Rh3MnTi4 [P4/mmm] by ML-r2SCAN → electron-phonon resistivity at 300 K 28 uOhm cm
Br3Se4 [Cmmm] by ML-r2SCAN → electron-phonon resistivity at 300 K 47 uOhm cm